Surrogate-model predictions

cubic carbon in No. 227, W_{i} diffusion, diamond-cubic, charge state +2 by ML-r2SCAN meta-GGA => migration barrier 3.4 eV